Estimated by a model fitted to DFT

Calculations on a nearest-neighbor pair of S replacing an O atom and a Lu atom occupying a Hf site in polar orthorhombic HfO2 with ML-estimated HSE06 yield a fixed-charge binding energy for Lu_Hf(-1) + S_O(0) → Lu_Hf–S_O(-1) of 0.08 eV. Calculations on Zr occupying one In site immediately neighbouring Y substituting for In in cubic In2O3 with ML-estimated HSE06 yield a complex binding energy with E_F at mid-gap of 0.07 eV. With estimated HSE06, we obtain for a complex of carbon in place of one gallium atom and a Sn_Ga substitution in β-Ga2O3 a binding energy of the pair in charge state +2 of -0.12 eV. Calculations on In occupying one Zr site and Mg occupying one Zr site side by side in baddeleyite (ZrO2) with surrogate HSE06 yield a binding energy (positive if they attract) (In_Zr(+1) + Mg_Zr(+1) → In_Zr–Mg_Zr(+2)) of 0.65 eV. Calculations on substitutional In on the Si site directly beside the B-on-C substitution in zinc-blende SiC with ML-estimated HSE06 yield a binding energy for all-neutral constituents of 1.47 eV. Calculations on Ba at a site normally held by In and I substituting for As side by side in CuAu-I ordered InGaAs2 (an ordered alloy) with ML-predicted HSE06 yield a binding energy (positive if they attract) (Fermi level at mid-gap) of 0.77 eV. With ML-HSE06, we obtain for a complex of substitutional Zn on the Al sublattice and an extra, interstitial H atom in θ-Al2O3 (space group C2/m) an energy lowering upon pairing, Zn_Al(-1) + H_i(-1) → Zn_Al–H_i(-2) of -0.4 eV. Calculations on the F-on-Te substitution next to Li at a site normally held by Zn in ZnTe (space group F-43m) with ML-estimated HSE06 yield a binding energy (positive if they attract) (between neutral defects) of 2.8 eV. With ML-predicted HSE06, we obtain for Sn on B's site next to W on B's site in cubic BN a neutral-state association energy of 1.75 eV. Calculations on the first-neighbour pair formed by Sn on the Si sublattice and C on the N sublattice in β-Si3N4 with ML-estimated HSE06 yield a binding energy (positive if they attract) (between neutral defects) of 0.16 eV. Calculations on one As atom in place of a host Zr atom adjacent to the Nb_Si substitutional defect in zircon, ZrSiO4 with ML-HSE06 yield a charge-conserving binding energy for As_Zr(-1) + Nb_Si(-1) → As_Zr–Nb_Si(-2) of 1.2 eV. Calculations on the first-neighbour pair formed by Zn substituting for Hf and P at a site normally held by Si in HfSiO4 (space group I41/amd) with estimated HSE06 yield a binding energy (positive if they attract) (between neutral defects) of 6.37 eV. With ML-HSE06, we obtain for the nearest-neighbour configuration of one Ni atom in an interstitial position and a vacancy left by a missing Ge atom in α-quartz GeO2 a stabilization energy of the pair in v_Ge(-2) + Ni_i(0) → v_Ge–Ni_i(-2) of 3.73 eV. With ML-predicted HSE06, we obtain for a nearest-neighbor pair of interstitial Fe and Ti on the Al site in wurtzite AlN a binding energy (positive if they attract) (Ti_Al(-1) + Fe_i(0) → Ti_Al–Fe_i(-1)) of 0.85 eV. Calculations on the nearest-neighbour pair of a single Be atom replacing Si and an empty Si lattice site in α-quartz SiO2 (space group P3221) with ML-HSE06 yield a complex binding energy, Be_Si(+1) + v_Si(0) → Be_Si–v_Si(+1) of 2.57 eV. With surrogate HSE06, we obtain for a vacancy of Ga next to a vacancy of Ga in wurtzite GaN a reaction energy gain for v_Ga(+1) + v_Ga(+1) → v_Ga–v_Ga(+2) of 0.63 eV.